{"formula": "hexagonal ThPdIn", "sg": "P-62m", "xc": "ML-r2SCAN meta-GGA", "second-order elastic constant C33 [GPa]": 140}
{"formula": "hexagonal CaLaNi4Si2", "sg": "P-6m2", "xc": "ML-r2SCAN meta-GGA", "second-order elastic constant C33 [GPa]": 131}
{"formula": "HfMn2Mg3", "sg": "P-3m1", "xc": "ML-r2SCAN meta-GGA", "second-order elastic constant C33 [GPa]": 146}
{"formula": "monoclinic Ca5MnCd2BiAs5", "sg": "P21/m", "xc": "ML-r2SCAN+rVV10", "second-order elastic constant C33 [GPa]": 86}
{"formula": "tetragonal Y4Mg3Ge", "sg": "P4/mmm", "xc": "ML-r2SCAN meta-GGA", "second-order elastic constant C33 [GPa]": 66}
{"formula": "rhombohedral KCd2As2S8", "sg": "R3", "xc": "ML-r2SCAN+rVV10", "second-order elastic constant C33 [GPa]": 24}
{"formula": "orthorhombic ZnNiGeO4", "sg": "Cmcm", "xc": "ML-r2SCAN+U", "second-order elastic constant C33 [GPa]": 343}
{"formula": "triclinic Te4H6N2S6", "sg": "P-1", "xc": "ML-r2SCAN+rVV10", "second-order elastic constant C33 [GPa]": 28}
{"formula": "Zr2Ir3PtGa2", "sg": "P3m1", "xc": "ML-r2SCAN meta-GGA", "second-order elastic constant C33 [GPa]": 309}
{"formula": "triclinic Li2Nb4O7(SeO3)4", "sg": "P-1", "xc": "ML-r2SCAN meta-GGA", "second-order elastic constant C33 [GPa]": 111}
{"formula": "KSn3I2O4", "sg": "Pnnm", "xc": "ML-r2SCAN meta-GGA", "second-order elastic constant C33 [GPa]": 59}
{"formula": "Sr2In8Ge16Bi2As4Au", "sg": "C2/m", "xc": "ML-r2SCAN meta-GGA", "second-order elastic constant C33 [GPa]": 91}
{"formula": "monoclinic Zn(InF4)F", "sg": "C2/c", "xc": "ML-r2SCAN+U", "second-order elastic constant C33 [GPa]": 146}
{"formula": "triclinic Ag3SiF7", "sg": "P-1", "xc": "ML-r2SCAN meta-GGA", "second-order elastic constant C33 [GPa]": 63}
{"formula": "orthorhombic YInGaCu4Au5", "sg": "Imm2", "xc": "ML-r2SCAN meta-GGA", "second-order elastic constant C33 [GPa]": 179}
{"formula": "triclinic Na4MoO2N2", "sg": "P-1", "xc": "ML-r2SCAN meta-GGA", "second-order elastic constant C33 [GPa]": 89}
{"formula": "TmTaO4", "sg": "I41/a", "xc": "ML-r2SCAN meta-GGA", "second-order elastic constant C33 [GPa]": 251}
{"formula": "SnAl", "sg": "C2/m", "xc": "ML-r2SCAN meta-GGA", "second-order elastic constant C33 [GPa]": 93}
{"formula": "tetragonal ordered Cs1.75Li0.25O", "sg": "I4/m", "xc": "ML-r2SCAN+rVV10", "second-order elastic constant C33 [GPa]": 30}
{"formula": "molybdomenite (lead selenite)", "xc": "ML-r2SCAN meta-GGA", "second-order elastic constant C33 [GPa]": 74}
{"formula": "monoclinic LaNi8P2", "sg": "C2/m", "xc": "ML-r2SCAN meta-GGA", "second-order elastic constant C33 [GPa]": 263}
{"formula": "tetragonal Pd4AgIr5", "sg": "P4/mmm", "xc": "ML-r2SCAN meta-GGA", "second-order elastic constant C33 [GPa]": 338}
{"formula": "tetragonal Rh4PtGaP", "sg": "P4/mmm", "xc": "ML-r2SCAN meta-GGA", "second-order elastic constant C33 [GPa]": 355}
{"formula": "trigonal ordered Ba0.5Sr0.5YGe", "sg": "P-3m1", "xc": "ML-r2SCAN meta-GGA", "second-order elastic constant C33 [GPa]": 64}